Estimates for ideal, clean interfaces

Task: estimate the ML-predicted r²SCAN+rVV10 result for Pm-3m TiIr3(100) on Fm-3m RbCl(100) (remark: this method failed a lab check: work of separation).
Answer: interfacial work of separation 0.46 J m-2

Task: estimate the ML-predicted r²SCAN+rVV10 result for P6/mmm CoSn(0001) grown on P-3m1 TiSe2(0001).
Answer: interfacial work of separation 1.33 J m-2

Q: What does ML-predicted r²SCAN+rVV10 give for Fm-3m Co(111) grown on C2/m TiO(001)?
A: The interfacial work of separation is 2.97 J m-2.

Task: estimate the ML-predicted r²SCAN+rVV10 result for F-43m CdSe(110) grown on R-3m RbTmO2(10-14).
Answer: interfacial work of separation 0.52 J m-2

Q: What does ML-predicted r²SCAN+rVV10 give for I4/mcm Ta2B(211) grown on P63mc GaN(10-10) (remark: this method failed a lab check: work of separation)?
A: The interfacial work of separation is 2.87 J m-2.

Task: estimate the ML-predicted r²SCAN+rVV10 result for Pmmn Cu3Al(100) on Pm-3m SrHg(110).
Answer: interfacial work of separation 1.93 J m-2

Task: estimate the ML-predicted r²SCAN+rVV10 result for Fm-3m YP(100) grown on C2/m Ni3Sn4(001).
Answer: interfacial work of separation 1.26 J m-2

Q: What does ML-predicted r²SCAN+rVV10 give for Pm-3m SrTiO3(110) grown on Pnma SrTa2O6(100)?
A: The interfacial work of separation is 2.55 J m-2.

Q: What does ML-predicted r²SCAN+rVV10 give for Fm-3m ScS(100) grown on P63/mmc Sr(10-10)?
A: The interfacial work of separation is 0.86 J m-2.

Task: estimate the ML-predicted r²SCAN+rVV10 result for P63/mmc Os(10-11) grown on P63/mmc Zr(10-11).
Answer: interfacial work of separation 5.49 J m-2

Task: estimate the ML-predicted r²SCAN+rVV10 result for P63/mmc Er(0001) on C2/m TaSb2(20-1).
Answer: interfacial work of separation 2.59 J m-2

Q: What does ML-predicted r²SCAN+rVV10 give for the Sr(001)/rutile-type RuO2(110) interface (remark: this method has passed no lab check, and failed one on pairs that react)?
A: The interfacial work of separation is 3.22 J m-2.

Task: estimate the ML-predicted r²SCAN+rVV10 result for Cmcm Nb2B3(010) grown on Pnma Ni2Si(100).
Answer: interfacial work of separation 4.88 J m-2

Q: What does ML-predicted r²SCAN+rVV10 give for the Li(110)/ZrO2(110) (polar orthorhombic hafnia type) interface (remark: this method failed a lab check: a work of adhesion's change between two substrates)?
A: The interfacial work of separation is 1.53 J m-2.

Q: What does ML-predicted r²SCAN+rVV10 give for P42/mnm TiO2(101) grown on R-3 La4Ti3O12(01-12)?
A: The interfacial work of separation is 1.49 J m-2.

Q: What does ML-predicted r²SCAN+rVV10 give for Pm-3m CoAl(110) grown on Pnma CaTiO3(001) (remark: this method failed a lab check: work of separation)?
A: The interfacial work of separation is 1.18 J m-2.

Q: What does ML-predicted r²SCAN+rVV10 give for Ibam SiSe2(010) grown on Fm-3m KF(100)?
A: The interfacial work of separation is 0.15 J m-2.

Q: What does ML-predicted r²SCAN+rVV10 give for I4/mcm Zr2Si(211) grown on P213 RuSi(100) (remark: this method failed a lab check: work of separation)?
A: The interfacial work of separation is 4.07 J m-2.

Q: What does ML-predicted r²SCAN+rVV10 give for Pm-3m BaNbO3(111) grown on Fm-3m Na2Te(111) (remark: this method failed a lab check: work of separation)?
A: The interfacial work of separation is 0.6 J m-2.

Q: What does ML-predicted r²SCAN+rVV10 give for P42/mnm MoO2(001) grown on Pca21 ZrO2(110) (remark: this method failed a lab check: work of separation)?
A: The interfacial work of separation is 2.41 J m-2.

Task: estimate the ML-predicted r²SCAN+rVV10 result for Im-3m W(110) grown on Fm-3m Mg2Si(110) (remark: this method failed a lab check: work of separation).
Answer: interfacial work of separation 3.41 J m-2

Q: What does ML-predicted r²SCAN+rVV10 give for Im-3m Na(110) grown on Cmcm CsCuO(100) (remark: this method failed a lab check: work of separation)?
A: The interfacial work of separation is 0.49 J m-2.

Task: estimate the ML-predicted r²SCAN+rVV10 result for Fd-3m ZrMo2(100) grown on F-43m CdSe(100) (remark: this method failed a lab check: work of separation).
Answer: interfacial work of separation 2.52 J m-2

Q: What does ML-predicted r²SCAN+rVV10 give for P63/mmc Ta2GaC(0001) grown on F-43m CdTe(110) (remark: this method failed a lab check: work of separation)?
A: The interfacial work of separation is 2.02 J m-2.

Task: estimate the ML-predicted r²SCAN+rVV10 result for the Be(0001)/ilmenite-type MgTiO3(0001) interface (remark: this method failed a lab check: a work of adhesion's change between two substrates).
Answer: interfacial work of separation 0.59 J m-2

Q: What does ML-predicted r²SCAN+rVV10 give for P-3m1 Sc2C(0001) grown on Pnma LaInO3(110) (remark: this method failed a lab check: work of separation)?
A: The interfacial work of separation is 3.49 J m-2.

Q: What does ML-predicted r²SCAN+rVV10 give for the Zr(0001)/Sr-terminated cubic perovskite-type SrMoO3(001) interface (remark: this method has passed no lab check, and failed one on pairs that react)?
A: The interfacial work of separation is 1.94 J m-2.

Task: estimate the ML-predicted r²SCAN+rVV10 result for P-3m1 Ta2C(01-11) grown on Cmc21 Ag2GeS3(010) (remark: this method failed a lab check: work of separation).
Answer: interfacial work of separation 2.43 J m-2

Q: What does ML-predicted r²SCAN+rVV10 give for I4/m Ti5Te4(110) grown on F-43m GaSb(110) (remark: this method failed a lab check: work of separation)?
A: The interfacial work of separation is 0.41 J m-2.

Q: What does ML-predicted r²SCAN+rVV10 give for Pm-3m RbCaF3(110) grown on F-43m SiGe(110)?
A: The interfacial work of separation is 0.96 J m-2.

Task: estimate the ML-predicted r²SCAN+rVV10 result for P6/mmm YGa2(10-11) on Fm-3m Cu(111).
Answer: interfacial work of separation 2.61 J m-2

Task: estimate the ML-predicted r²SCAN+rVV10 result for P-31m SrSb2O6(11-20) grown on R-3m Ge4As2Te7(0001).
Answer: interfacial work of separation 0.42 J m-2